A fitted model's guesses for materials that may not exist (not simulated directly):

1. V₃Rh/AlGaAs₂ (110) Schottky contact: ML-DFT-r2SCAN interface energy 1.0 J/m²
2. Rh2Ge on AlGaAs2(001): ML-DFT-r2SCAN interface energy 0.7 J/m²